Values estimated by a neural network for possibly hypothetical materials (not calculations):

* Sr4LaSe5 [I4/mmm]: ML-HSE estimated bandgap 0.00 eV
* rubidium gallium uranium chloride RbGaUCl₆ [P3̄1c, #163]: ML-HSE estimated bandgap 2.92 eV
* strontium niobium molybdenum oxide Sr₂NbMoO₈ [C2, #5]: ML-HSE estimated bandgap 3.85 eV
* lithium actinium tin oxide LiAc₃Sn₂O₉ [P3̄m1, #164]: ML-HSE estimated bandgap 4.71 eV
* calcium copper nickel fluoride CaCuNiF₆ [P4₂nm, #102]: ML-HSE estimated bandgap 4.15 eV
* At₇Br₉Cs₃Eu₁₄H₁₅ [P2₁/c, #14]: ML-HSE estimated bandgap 2.29 eV
* barium cerium manganese sulfide BaCe₂MnS₅ [I4/mcm, #140]: ML-HSE estimated bandgap 2.31 eV
* silver cadmium bromide Ag₂CdBr₄ [I4̄2m, #121]: ML-HSE estimated bandgap 2.83 eV
* Ge₆MgO₂₄SiTe₄ [P1̄, #2]: ML-HSE estimated bandgap 4.11 eV
* barium platinum antimonide Ba₃Pt₂Sb₄ [Cm, #8]: ML-HSE estimated bandgap 0.00 eV
* ScSiTe [I4/mmm, #139]: ML-HSE estimated bandgap 0.00 eV
* N₁₈Si₁₀Sr₁₀Te₃ [P6₃/mmc, #194]: ML-HSE estimated bandgap 2.62 eV
* sodium indium phosphide Na₃InP₂ [I4̄2d, #122]: ML-HSE estimated bandgap 1.56 eV
* BaFIPbSe [P4/nmm, #129]: ML-HSE estimated bandgap 1.91 eV
* F₁₂MgNbOsY [P2₁, #4]: ML-DD-RSH-CAM with spin-orbit coupling estimated bandgap 5.19 eV
* cesium thallium platinum oxide Cs₂Tl₂PtO₆ [C2/m, #12]: ML-HSE estimated bandgap 2.38 eV
* manganese iron iridium oxide Mn₂FeIrO₈ [Cmmm, #65]: ML-HSE estimated bandgap 0.20 eV
* chromium praseodymium nitride CrPrN₂ [Pmn2₁, #31]: ML-HSE (remark: 4f levels left out) estimated bandgap 0.36 eV
* Cl₂H₂Hf [R3̄m, #166]: ML-HSE estimated bandgap 3.24 eV
* HSe₂V [R3m, #160]: ML-DD-r2SCANH with spin-orbit coupling estimated bandgap 1.41 eV
* LiCd2AlS4 [Pmn21]: ML-HSE estimated bandgap 3.41 eV
* Al₃Br₄O₄Tm [Amm2, #38]: ML-HSE (remark: 4f levels left out) estimated bandgap 5.16 eV
* Br₄F₄FeTa [Cmmm, #65]: ML-HSE estimated bandgap 2.04 eV
* GaSbTe₂ [R3̄m, #166]: ML-HSE estimated bandgap 0.00 eV
* KZnSeI [P63mc]: ML-HSE estimated bandgap 2.86 eV
* GeSi₂Sr₂ [C2/m, #12]: ML-HSE estimated bandgap 0.00 eV
* As₂Be₃O₂₂Sb₂Te₃ [Pbcn, #60]: ML-G0W0 with spin-orbit coupling estimated bandgap 4.44 eV
* tin arsenide Sn₃As₄ [P4̄3m, #215]: ML-HSE estimated bandgap 0.75 eV
* RhGaS3 [Cmc21]: ML-HSE06+D3 estimated bandgap 2.07 eV
* KBa(BH4)3 [P21212]: ML-HSE estimated bandgap 7.33 eV
* C7H14IN10NdO6 [P-1]: ML-HSE (remark: 4f levels left out) estimated bandgap 4.82 eV
* La2Cu3Ge3 [Pmmn]: ML-HSE estimated bandgap 0.00 eV